Estimated by a model fitted to DFT

ML-r2SCAN gives diffusing Lu interstitials with charge +3 in BAs [F-43m] (zinc-blende) a migration enthalpy of 2.38 eV.